All results below come from a machine-learned surrogate that estimates what the named method would give; none is a calculation or measurement. Some random noise has been added.

The table lists the ML-DFT-r2SCAN film-substrate work of separation (including relaxation, with the impurity remaining on the surface where it is more stable) for K(110) deposited over nitrogen at an areal density of 12.2 nm^-2 on WSi2(001) (remark: not checked against measurements) as 0.98 J/m².
Density functional theory with ML-r²SCAN+rVV10 puts the work of separation after relaxation for Fe(110) deposited over an amount of sulfur equivalent to 2/3 ML on MgSiN2(100) (remark: this method failed its lab check) at 0.7 J/m².
In the ML-r²SCAN+rVV10 description of Ti(0001) bonded to ScN(001) with a sheet density of 6.0e14 fluorine atoms per cm² in between (remark: this method failed its lab check), the relaxed separation work (lower of the values for leaving the impurity on the film or on the substrate) is about 1.4 J/m².
For a system consisting of the Ru(0001)/TaB(111) junction incorporating a sheet density of 1.1e15 nitrogen atoms per cm² (remark: this method has passed no lab check, and failed one on pairs that react), the ML-r²SCAN+rVV10 interfacial work of separation (both surfaces relaxed, impurity retained by the one that binds it more strongly) is about 1.9 J/m².
With exchange and correlation described by ML-r²SCAN+rVV10, the relaxed interfacial work of separation for Pt3Sn(111) deposited over 9.0e14 atoms/cm² of nitrogen on V-ended VB2(0001) (remark: this method has passed no lab check, and failed one on pairs that react) is 1.9 J/m².
We consider Pb(001) on RuSi(110) with 4.2e14 sulfur atoms per square centimetre trapped beneath the film (remark: not checked against measurements), for which the ML-DFT-r2SCAN relaxed work of separation (impurity left on the energetically preferred surface) is 0.6 J/m².
ML-DFT-r2SCAN relaxed work of separation (impurity left on the energetically preferred surface) for the Ir(111)/Sr-ended SrHfO3(010) interface after the addition of sulfur at 1/4 monolayer coverage (remark: not checked against measurements): 0.2 J/m².
For a film of TiAl(101) on YF3(010) with 9.0 atoms/nm² of titanium at the interface (remark: not checked against measurements), the ML-DFT-r2SCAN relaxed film-substrate work of separation is about 0.9 J/m².
According to ML-r²SCAN+rVV10, the work of adhesion (energy per area to part the interface into relaxed surfaces, leaving the impurity where the energy is lower) for Mo(110)/Mo-ended SrMoO3(001) with 12.7 atoms/nm² of sulfur between film and substrate (remark: this method has passed no lab check, and failed one on pairs that react) equals 1.53 J/m².
For the interfacial work of separation (both surfaces relaxed, impurity retained by the one that binds it more strongly) of the interface between Cr(110) and N-ended Ti3AlN(001) containing oxygen at 3/4 monolayer coverage (remark: not checked against measurements), ML-DFT-r2SCAN yields 2.5 J/m².
Method: ML-r²SCAN+rVV10; property: relaxed adhesion energy (work per area to split the interface, minimized over which surface keeps the impurity); structure: Ir(111) in contact with RuO2(101) across an interface containing nitrogen impurities at 4.1e14 cm⁻² (remark: this method has passed no lab check, and failed one on pairs that react); value: 1.8 J/m².
Note that the ML-r²SCAN+rVV10 work of separation (relaxed separated slabs minus the joined interface, per unit area, with the impurity on its preferred side) for Ta-ended Ta2B(001) covered first with zirconium impurities at 1.2e15 cm⁻² and then with Nb(110) (remark: this method has passed no lab check, and failed one on pairs that react) is 3.82 J/m².
In ML-r²SCAN+rVV10, the relaxed separation work associated with MoB(112) coated with TiN(001), with sulfur at a coverage of 0.39 ML at the boundary (remark: this method has passed no lab check, and failed one on pairs that react) is about 1.21 J/m².
The ML-DFT-r2SCAN functional places the work of separation (relaxed, with the impurity staying on whichever surface gives the lower energy) for an overlayer of Mo(110) on Pd-ended PdCoO2(0001) with sulfur at 0.40 monolayer coverage at the buried interface (remark: not checked against measurements) at 2.02 J/m².
Estimated separation energy per unit area (after relaxation, impurity kept on the side that minimizes the energy) for Na(110) on SnO(001) with aluminum at 7.8 atoms per nm² where the two meet (remark: this method failed a lab check: a work of adhesion's change between two substrates) (ML-r²SCAN+rVV10): 0.31 J/m².
ML-DFT-r2SCAN work of separation for the Sb(0001)/Zr-ended ZrB2(0001) interface after the addition of chromium impurities at 1.1e15 cm⁻² (remark: not checked against measurements): about 3.0 J/m².
In the case of the interface between NiAl(110) and MoB(110) containing oxygen at an areal density of 7.2 nm^-2 (remark: this method has passed no lab check, and failed one on pairs that react), the relaxed work of separation (cost per unit area of detaching the film, with the impurity on the more favourable face) from ML-r²SCAN+rVV10 is 2.1 J/m².
System: the Au(001)/Pd2Si(11-21) boundary decorated with 0.73 ML of carbon (remark: this method has passed no lab check, and failed one on pairs that react); functional: ML-r²SCAN+rVV10; impurity-modified work of separation: 1.6 J/m².
